{"formula": "monoclinic tungsten trioxide-structured WO3(−101)–Mo(110) interface", "xc": "ML-r2SCAN+rVV10 with HSE06 band edges", "Schottky barrier to the conduction band [eV]": -0.07}
{"formula": "zircon-structured YVO4(100)–Cu3Au(111) interface", "xc": "ML-r2SCAN+rVV10 with HSE06 band edges", "Schottky barrier to the conduction band [eV]": 0.42}